ML estimates for real and hypothetical materials (not calculations):

1. Hf3Rh2PtAl3 (space group P-62m): ML-DFT-r2SCAN D_calc 11 g cm⁻³
2. tetragonal Zr₃Ta₈GeTe₄ (space group #115): ML-r2SCAN+rVV10 D_calc 12 g cm⁻³